# ML estimates for real and hypothetical materials (not first-principles results)

Crystal, Symmetry, System, Theory, Remark, Result
YCuOSe, "P4/nmm, tetragonal", "titanium at the yttrium position (Ti_Y), under the most favorable growth conditions for the defect", ML-r2SCAN with HSE06 band edges, further charges may be stable, formation energy for EF in the middle of the band gap 1.4 eV
InAlP2, "P-4m2, tetragonal", cadmium at the indium position (Cd_In), "an ML model of the study of a defect (r2SCAN, against HSE06's band edges)", further charges may be stable, defect formation enthalpy at mid-gap EF under the growth conditions most favourable to the defect 0.2 eV
Ta2Ir2GaBi, I-42d, "Ta vacancy, in the growth that favours it most", ML-r2SCAN with HSE06 band edges, further charges may be stable, formation energy for EF in the middle of the band gap 3.2 eV
Ag2CdSiSe3S, "Cm, monoclinic", aluminum at the cadmium position (Al_Cd), "an ML model of the study of a defect (r2SCAN+rVV10, against HSE06's band edges, with one trapped carrier's self-interaction removed)", further charges may be stable, defect formation enthalpy at mid-gap EF under the growth conditions most favourable to the defect 0.8 eV
TmLiSe2, "P2_12_12_1, orthorhombic", "strontium at the thulium position (Sr_Tm), under the most favorable growth conditions for the defect", ML-r2SCAN with HSE06 band edges, further charges may be stable, formation energy for EF in the middle of the band gap 0.1 eV
hafnium nickel tin (HfNiSn), "F-43m, cubic", "gallium at the tin position (Ga_Sn), under the most favorable growth conditions for the defect", ML-r2SCAN with HSE06 band edges, further charges may be stable, formation energy for EF in the middle of the band gap 0.4 eV
C4S5, P21/m, interstitial H, "an ML model of the study of a defect (r2SCAN+rVV10, against HSE06's band edges)", further charges may be stable, defect formation enthalpy at mid-gap EF under the growth conditions most favourable to the defect 1.4 eV
BaSi2O5, Pnma, "interstitial Ba, in the growth that favours it most", ML-r2SCAN with HSE06 band edges, further charges may be stable, formation energy for EF in the middle of the band gap 1.7 eV
KAlSi4Te10, I-4, "Al vacancy, in the growth that favours it most", ML-r2SCAN+rVV10 with HSE06 band edges, further charges may be stable, formation energy for EF in the middle of the band gap 1.3 eV
SBT (SrBi2Ta2O9), "Cmc2_1, orthorhombic", "oxygen vacancy (V_O), under the most favorable growth conditions for the defect", ML-r2SCAN with HSE06 band edges, further charges may be stable, formation energy for EF in the middle of the band gap 0.1 eV
Al4Sb2Te2Se, Cm, "Fe on Al's site, in the growth that favours it most", ML-r2SCAN+rVV10 with HSE06 band edges, further charges may be stable, formation energy for EF in the middle of the band gap 1.3 eV
Mg3HgS4, P-43m, "Al on Mg's site, in the growth that favours it most", ML-r2SCAN with HSE06 band edges, further charges may be stable, formation energy for EF in the middle of the band gap -0.3 eV